monoclinic Br6 K3 Sb1 (space group P2₁/c) by ML-r2SCAN+rVV10 -> predicted band gap 3.3 eV